Note: every value here is a machine-learned estimate of the named method's result; none was calculated or measured. Some random noise has been added.

Property: binding energy (positive if they attract) (between neutral defects); system: interstitial Al next to interstitial Hf in anatase TiO2 (I41/amd); surrogate HSE06 value: -0.85 eV.
Entry for the Cu-Zr pair (Cu(Si)–Zr(Si)) in zinc-blende SiGe (modeled as an ordered alloy): surrogate HSE06 pairing energy (neutral pair from neutral constituents, energy released on pairing) = 1.2 eV.
Surrogate HSE06 predicts the E_b for neutral defects (energy released on pairing) for a N–Fe defect pair (N_O–Fe_Mg) in B1 MgO to be 4.01 eV.
When In (101) on TiSi2 (010) (C54 type) with 3.7 magnesium atoms per square nanometre between them (remark: not checked against measurements) is treated with surrogate r²SCAN, the work of separation (relaxed separated slabs minus the joined interface, per unit area, with the impurity on its preferred side) is 1.3 J m-2.
Note on V (110) in contact with Hf-terminated orthorhombic perovskite-type SrHfO3 (101) across an interface containing 1.3e15 atoms/cm² of fluorine (remark: not checked against measurements): relaxed work of adhesion with surrogate r²SCAN is 0.5 J m-2.
Method: surrogate HSE06; property: association energy (neutral pair from neutral constituents, energy released on pairing); structure: the Au-Na pair (Auᵢ–Na_Ge) in zinc blende Si₀.₅Ge₀.₅ (ordered alloy); value: 3.40 eV.
What does surrogate HSE06 give for the interstitial trapping energy (energy before capture minus energy after, neutral charge states throughout) of one carbon atom in an interstitial position bound to the Sb4V cluster in α-germanium? about 1.3 eV.
Property: association energy for neutral pair from neutral constituents (positive if bound); system: a defect pair of a substitutional P impurity at the As site and a substitutional Ti impurity at the B site (P(As)–Ti(B)) in cubic boron arsenide; surrogate HSE06 value: 1.1 eV.
Property: dopant segregation energy; system: carbon substituting for Ge placed at the RhGe-on-Ge (001) interface (remark: an idealized interface); surrogate r²SCAN value: about -0.1 eV.
The relaxed separation work that surrogate r2SCAN+rVV10 assigns to a film of Ir (111) on β-YF3-type YF3 (111) with a sheet density of 5.0e14 oxygen atoms per cm² at the interface (remark: this method failed a lab check: a work of adhesion's change between two substrates) is about 0.4 J m-2.
For the Se-Ru pair (Se_O–Ru_Ti) in anatase O₂Ti, the E_bind (neutral pair from neutral constituents, > 0 is attractive) expected from surrogate HSE06 is 0.8 eV.
For an As–Si defect pair (AsLa–SiO) in rhombohedral LAO (R3̄c), we find the surrogate HSE06 binding energy (positive if they attract) (between neutral defects) to be 5.8 eV.
Evaluating the impurity-modified work of separation for the interface between Pt3Sn (111) and litharge-type PbO (001) containing 2/3 ML of hydrogen (remark: not checked against measurements) with surrogate r²SCAN gives 0.1 J m-2.
This section concerns the Bi (0001)-on-Ta-terminated aluminium diboride-type TaB2 (0001) interface carrying carbon at 8.9 atoms per nm² (remark: this method has passed no lab check, and failed one on pairs that react), whose work of separation (relaxed, with the impurity staying on whichever surface gives the lower energy) in surrogate r2SCAN+rVV10 is 0.91 J m-2.
In the surrogate HSE06 description of $\mathrm{Ta_{i}}$-$\mathrm{Au_{Ga}}$ in monoclinic Ga$_2$O$_3$, the complex binding energy (neutral defects, positive means attraction) is 5.6 eV.
For Sb (0001) on orthorhombic perovskite-type LaGaO3 (120) with 4.7 titanium atoms per square nanometre trapped beneath the film (remark: not checked against measurements), surrogate r²SCAN gives the work of separation (relaxed separated slabs minus the joined interface, per unit area, with the impurity on its preferred side) as 0.95 J m-2.
